Formula	Space group	Theory	Splitting of the top two valence bands [eV]
GeIrTe	P2_1/c	ML-r2SCAN meta-GGA	0.25
CsRb2BO3	Pmmn	ML-r2SCAN meta-GGA	0.00
ordered Mg1.2Zn0.8TeO5	C2/c	ML-r2SCAN meta-GGA	0.00
K2ZnP2O7	P42/mnm	ML-r2SCAN meta-GGA	0.00